compound & symmetry & case & functional & remark & result \\
\hline
hexagonal AlHgLa$_{3}$S$_{7}$ & P6$_{3}$, No. 173 & T = 300 K & ML-r²SCAN & - & lattice contribution to thermal conductivity in the isotopically pure limit 1.3 W/m·K \\
crystalline AgIr electrode on HfO$_{2}$ & - & - & ML-r²SCAN & a learned potential made the glass & unrelaxed interfacial separation energy per unit area 1.1 J m-2 \\
hexagonal Sn$_{2}$Al$_{3}$NiSc$_{3}$ & P$\bar{6}$2m, No. 189 & - & ML-r²SCAN & - & ħω_p 3.3 eV \\
film of Pr$_{2}$Zr$_{2}$O$_{7}$ on GaSb & - & - & ML-r²SCAN with hybrid band edges & a learned potential made the glass; this method failed a lab check; 4f levels left out & conduction band offset (CBO, barrier for electrons) 2.1 eV \\